Predictions of a model fitted to DFT for materials that may not exist

Task: estimate the ML-r²SCAN result for CsRbSr2Bi2O6 [P2_13].
Answer: m_e* 2.2 m_0

Task: estimate the ML-r2SCAN, without spin-orbit coupling, over all directions result for MnHf2TaN5 [P1].
Answer: m_e* 1.0 m_0